Machine-learning estimates, not calculations

Ti3AlC (100) (Pm-3m) deposited on Zr3Te (100) (I-4) by surrogate r2SCAN+rVV10 -> work of separation W_sep 3.22 J/m2
Pd3Sn (111) (Pm-3m) deposited on ScAl3 (110) (Pm-3m) by surrogate r2SCAN+rVV10 -> work of separation W_sep 2.99 J/m2